Estimates, from a fitted model

compound | ML-estimated melting point [K]
Fm-3m K0.13Cs0.87Cl | 890
Mo4N11 | 1073
Mn8Pd | 1461
AgLu2 | 1324
CaMg3 | 935
Br2Te | 495
Fm-3m SbTe | 781
Co2Li | 1173
Ru2As | 1643
AlRh7 | 2039
As3InLi4Na2 | 1171
VAuSb | 1185
Fm-3m Ni6O8Pd | 1832
Ga5Y3 | 1610
I11Ir6 | 953
AsSiY | 1777
Ce3Sc0.2In0.8O0.87 | 1514
AuBiI6 | 566
Ru3Si7 | 1778
Br6I3Sm | 500
I5Te2Tl | 549
CaI4KRb | 822
Al3Y5 | 1437